{"compound": "ScAuSn", "space_group": "F4̄3m", "system": "hydrogen interstitial (Hᵢ)", "method": "ML-DD-RSH-CAM", "remark": "further charges may be stable", "transition level above valence band (0/-1) [eV]": 0.07}
{"compound": "Be₄SnN₄", "space_group": "R3m", "method": "ML-r2SCAN", "bulk modulus [GPa]": 196}
{"compound": "calcium stannate (001)–cobalt aluminide (110) interface", "method": "ML-r2SCAN+rVV10 with HSE06 band edges", "electron barrier [eV]": 0.42}
{"compound": "Si₆BiH₃", "space_group": "Cmc2₁", "method": "ML-HSEsol", "remark": "without LO-TO splitting", "highest zone-center phonon frequency [cm-1]": 1770}